Cu3Ti (Pm-3m) was studied in ML-r2SCAN, where its heat capacity per unit mass at constant volume and 298 K equals 0.393 J g⁻¹ K⁻¹.

Fm-3m Au(110) on Fm-3m PbTe(110) was studied in ML-r2SCAN+rVV10, where its shortest interfacial contact distance equals 2.73 Å.

Ra$_{2}$Ag$_{2}$TeSF$_{2}$ (No. 99) was studied in ML-r2SCAN shifted to the HSE06 gap, where its long-wavelength Δn equals 0.066.

Ba$_{9}$AlNi$_{5}$Pb$_{2}$Au$_{24}$ (No. 139) was studied in ML-r2SCAN, where its Im ε$_{inter}$ at ħω = 3 eV equals 8.7.

Within ML-r2SCAN, BaB$_{4}$O$_{7}$ (No. 162) is found to have a largest phonon DOS gap of 0 cm-1.

Li$_{3}$Mg$_{3}$GaP$_{4}$ (No. 1) (at a temperature of 300 K) was studied in ML-r2SCAN, where its percentage contribution of tunneling to thermal conductivity equals 15.5.

Sn$_{Bi}$ in AgBiSCl$_{2}$ (No. 63) (under the most favorable growth conditions for the defect) was studied in ML-r2SCAN with HSE06 band edges (remark: further charges may be stable), where its defect formation energy of the 0 charge state for E$_{F}$ at the valence band edge equals 0.89 eV.

Ag$_{5}$PTe$_{2}$Se$_{4}$ (No. 38) was studied in ML-r2SCAN+rVV10, where its worst-axis resistivity scaling figure of merit ρ$_{0}$ × λ equals 397 ×10⁻¹⁶ Ω m².

Within ML-r2SCAN+U, MnIn4O8 (C2/m) (at 300 K) is found to have a heat-carrier mean free path (median) of 62 nm.

Within ML-r2SCAN, Zr5Pd5Au3N2 (I-4m2) is found to have a λ at the reflectance dip of 536 nm.

Within ML-r2SCAN, YNbCrFe (No. 44) is found to have a cohesive energy (E$_{coh}$) of 4.49 eV/atom.

Y$_{3}$NCl$_{6}$ (No. 2) was studied in ML-r2SCAN+SOC, where its CB spin splitting equals 0.0 meV.